Neural-network predictions for materials that may not exist (not first-principles results):

| Compound | Space group | Case | Theory | Remark | Result |
|---|---|---|---|---|---|
| W18TcS35 | P3m1, trigonal | - | ML-r²SCAN | - | E_form -0.84 eV atom⁻¹ |
| Ca3GeO | Pm-3m | Bi on Ge's site | ML-r²SCAN with HSE06 band edges | further charges may be stable | transition level ε(1+/0) measured from the VBM 0.45 eV |
| CaTaSeN2 | C2/m, monoclinic | - | ML-r²SCAN | - | estimated band gap 1.23 eV |
| Ta6V3Te8Se4 | R-3m, rhombohedral | - | ML-r²SCAN | without LO-TO splitting | ω_max(Γ) 270 cm^-1 |